ML-r²SCAN with HSE06 band edges gives N_O in orthorhombic ordered Cd₀.₅Zn₀.₅O (space group #33) (remark: further charges may be stable) a transition level ε(0/-) measured from the VBM of 1.5 eV.
ML-hybrid DFT (HSE06) gives N_S in orthorhombic germanium disulphide (GeS₂) (space group #43) (remark: further charges may be stable) a transition level ε(0/-) measured from the VBM of 1.3 eV.